Approximate values from a learned model for materials that may not exist (not first-principles results):

ML-r2SCAN+rVV10 predicts that Ca(111) on V2C(111) (ζ-Fe2N structure) (remark: this method failed a lab check) has a work of separation of 2.1 J/m².

ML-r2SCAN+rVV10 with HSE06 band edges gives Au(001) on a rock salt-type KCl(110) substrate an electron barrier of 3.4 eV.

ML-DFT (PBEsol) predicts that PdScAlTe$_5$ (space group C2/m, #12) has a shear modulus of 15 GPa.

ML-r2SCAN meta-GGA predicts that BeHgSi$_2$Sb$_4$ (space group I$\bar{4}$, #82) has a bulk modulus of 57 GPa.

an ML model of a learned potential gives amorphous As$_4$Ga$_{13}$Ge$_{40}$S$_{43}$ a density of 3.8 g/cm³.

ML-r2SCAN meta-GGA gives a (112)-oriented ZrNiPd$_6$ surface (space group P4/mmm, #123) an adsorption energy of CO by r2SCAN of -2.0 eV.

ML-r2SCAN meta-GGA predicts that the (102) surface of Y2Zr3Sc5Ge6 (space group Amm2) has a work function of 3.6 eV.

ML-r2SCAN meta-GGA predicts that O in Ag at 450 K has a free energy of segregation to grain boundaries of -0.4 eV.

an ML model of a dielectric-dependent hybrid + SOC gives the KTaO$_3$/BiLuO$_3$ interface on a (001) LaLuO$_3$ substrate (remark: this method failed a lab check) an electron barrier from the first layer into the second of 0.8 eV.

ML-r2SCAN with HSE06 band edges predicts that H$_\text{i}$ in Sr$_5$V$_3$S$_{12}$F (space group P6$_3$/m, #176) (remark: further charges may be stable) has a transition level above valence band (+1/0) of 1.6 eV.

ML-r2SCAN meta-GGA predicts that Ba3Zn3P2F11 (space group P-3m1) has an energy of formation of -3.0 eV per atom.

ML-r2SCAN meta-GGA predicts that a dilute Mg solute in Ir (space group Fm-3m) has a heat of solution from its element of -0.8 eV.

ML-r2SCAN+rVV10 with HSE06 band edges predicts that monolayer ZrS2 on Mo(110) (remark: this method failed a lab check) has an electron barrier of 0.6 eV.

ML-r2SCAN with HSE06's shift predicts that amorphous Zr$_{0.8}$Lu$_{0.15}$Si$_{0.05}$O$_{1.925}$ (remark: a learned potential made the glass; this method failed a lab check) has an estimated Tauc gap of 5.1 eV.

ML-r2SCAN meta-GGA predicts that the TiAl$_3$/Ga$_2$AsP(001) interface has an interface energy of 0.9 J/m².

ML-DD-RSH-CAM predicts that O$_\text{Se}$ in YIn$_3$Se$_6$ (space group P2$_1$/m, #11) (remark: further charges may be stable) has a transition level above valence band (0/-1) of 1.4 eV.

ML-r2SCAN meta-GGA gives the (100) surface of SrRh2GeAs (space group I4mm) a work function of 3.8 eV.

ML-r2SCAN+rVV10 predicts that P21/c LaTaO4(100) on R-3m Bi(01-12) (remark: this method failed a lab check) has a work of separation of 0.5 J/m².

ML-HSE06 hybrid DFT gives Pd$_2$TeSb (space group P2$_1$/c, #14) an estimated band gap of 0.0 eV.

ML-r2SCAN+U predicts that Ca$_2$FeAsO$_6$ (space group P2$_1$/c, #14) (at 300 K) has an isotopically pure lattice thermal conductivity of 6 W/(m K).

ML-r2SCAN+rVV10 predicts that bilayer TaRhS4 (remark: this method failed a lab check) has a work of separation of 0.33 J/m².

ML-r2SCAN+rVV10 gives SiSn$_3$Ge$_3$IrSe$_{16}$ (space group P$\bar{1}$, #2) (temperature: 300) a mean lattice thermal conductivity with one isotope of each element at 300 K by the Boltzmann equation in r2SCAN of 1.3 W/(m K).

ML-r2SCAN+rVV10 predicts that cubic VN(100) on hexagonal LiPd(10$\bar{1}$0) (remark: this method failed a lab check) has a work of separation of 2.0 J/m².

ML-r2SCAN meta-GGA gives CrPdRu4WAu2 (space group Cmcm) a shear modulus of 84 GPa.